# Values estimated by a neural network for known or invented materials (not first-principles results)

* Ac₂GaN₃ (C2/c), N_Ga: ML-r2SCAN with HSE06 band edges (remark: further charges may be stable) transition level ε(0/-) measured from the VBM 1.89 eV
* Na₂LiAlH₆ (R3̄m), Alᵢ: ML-DD-RSH-CAM (remark: further charges may be stable) transition level ε(0/-) measured from the VBM 4.33 eV
* SiSnO₃ (P3̄1m), P_O: ML-r2SCAN with HSE06 band edges (remark: further charges may be stable) transition level ε(0/-) measured from the VBM 1.23 eV
* CuGaSeS (I212121), Mg on Ga's site: ML-HSE06 hybrid DFT (remark: further charges may be stable) transition level ε(0/-) measured from the VBM 0.04 eV
* Mg₆SeS₅ (C2/m), H_Se: ML-DD-RSH-CAM (remark: further charges may be stable) transition level ε(0/-) measured from the VBM 3.14 eV
* GaNb3N6 (Ia-3), N on Nb's site: ML-HSE06 hybrid DFT (remark: further charges may be stable) transition level ε(0/-) measured from the VBM 0.97 eV
* CaMg(AsO₄)F (C2/c), S_F: ML-HSE06 hybrid DFT (remark: further charges may be stable) transition level ε(0/-) measured from the VBM 3.79 eV
* Ta₂Ni₃S₈ (Pbam), P_S: ML-HSE06 hybrid DFT (remark: further charges may be stable) transition level ε(0/-) measured from the VBM 0.55 eV